Properties predicted by machine learning for possibly hypothetical materials (not calculations).

Calculations on Sc2ZrVO6 (space group R3, rhombohedral) with ML-r2SCAN+U and HSE06 yield a largest clamped film e31f of 0.46 C/m².